Surrogate-model predictions

compound & functional & remark & work of separation [J/m²] \\
\hline
YSi2(11-20) [P6/mmm]/GaS(0001) [P6_3/mmc] interface & ML-predicted r2SCAN+rVV10 & this method failed a lab check: work of separation & 0.34 \\
MoGe2(001) [Pnma]/Cu2CdSiS4(110) [Pmn2_1] interface & ML-predicted r2SCAN+rVV10 & this method failed a lab check: work of separation & 1.28 \\
GaN(11-20) [P6_3mc]/NiSi3P4(101) [I-42m] interface & ML-predicted r2SCAN+rVV10 & - & 1.59 \\
HfGe2(010) [Cmcm]/Sc3InN(110) [Pm-3m] interface & ML-predicted r2SCAN+rVV10 & - & 2.32 \\
Im-3m Ra(100) on Pa-3 MgTe2(100) & ML-predicted r2SCAN+rVV10 & this method failed a lab check: work of separation & 2.71 \\
NiSb2(010) [Pnnm]/LaRh2(110) [Fd-3m] interface & ML-predicted r2SCAN+rVV10 & - & 2.62 \\
Y2SiO5(11-1) [C2/c]/SrCaSi(001) [Pnma] interface & ML-predicted r2SCAN+rVV10 & - & 1.19 \\
AgMg(110) in contact with CuAl2-structured Ni2B(112) & ML-predicted r2SCAN+rVV10 & this method has passed no lab check, and failed one on pairs that react & 2.97 \\
Li(110) in contact with berlinite-structured GaPO4(01−12) & ML-predicted r2SCAN+rVV10 & this method failed a lab check: a work of adhesion's change between two substrates & 2.36 \\
Pm-3m ZrRh3(100) on Pnma Ca2Sn(001) & ML-predicted r2SCAN+rVV10 & this method failed a lab check: work of separation & 2.65 \\
P-3m1 CaCd2As2(0001) on Fm-3m CdF2(111) & ML-predicted r2SCAN+rVV10 & - & 0.53 \\
BaMoO3(111) [Pm-3m]/SiO2(101) [P4_12_12] interface & ML-predicted r2SCAN+rVV10 & this method failed a lab check: work of separation & 2.95 \\
MoSi2(001) [I4/mmm]/SrMg2N2(0001) [P-3m1] interface & ML-predicted r2SCAN+rVV10 & this method failed a lab check: work of separation & 1.99 \\
Sr3P4(010) [Fdd2]/BiOF(001) [P4/nmm] interface & ML-predicted r2SCAN+rVV10 & - & 0.66 \\
Fe3Al(111) [Fm-3m]/YGe(001) [Cmcm] interface & ML-predicted r2SCAN+rVV10 & - & 2.53 \\
SnO2(110) [P4_2/mnm]/PbTe(110) [Fm-3m] interface & ML-predicted r2SCAN+rVV10 & - & 0.98 \\
ThOS(001) [P4/nmm]/BaCu2O2(001) [I4_1/amd] interface & ML-predicted r2SCAN+rVV10 & - & 1.1 \\
Im-3 IrAs3(110) on F-43m CuI(110) & ML-predicted r2SCAN+rVV10 & - & 0.95 \\
MoO2(010) [P2_1/c]/Ag2SiS3(001) [P2_1/c] interface & ML-predicted r2SCAN+rVV10 & this method failed a lab check: work of separation & 0.42 \\
P21212 Pd7Se4(110) on I4/mmm Pa(110) & ML-predicted r2SCAN+rVV10 & - & 3.88 \\
ThNi2(0001) [P6/mmm]/Ga2O3(100) [C2/m] interface & ML-predicted r2SCAN+rVV10 & this method failed a lab check: work of separation & 1.87 \\
Zr5Ge3(0001) [P6_3/mcm]/Bi(0001) [R-3m] interface & ML-predicted r2SCAN+rVV10 & - & 1.98 \\
Cmcm TiSi2(001) on Cmcm LaRh(001) & ML-predicted r2SCAN+rVV10 & - & 2.64 \\
Pnma SrH2(100) on F-43m AlAs(111)A & ML-predicted r2SCAN+rVV10 & - & 1.46 \\